Properties predicted by machine learning:

ML-HSE06 gives Sn$_2$NiO$_5$ in Cmcm an estimated E$_{gap}$ of 2.44 eV.
ML-HSE06 predicts that Si$_2$SbTeMoRh in P1 has an estimated E$_{gap}$ of 0.23 eV.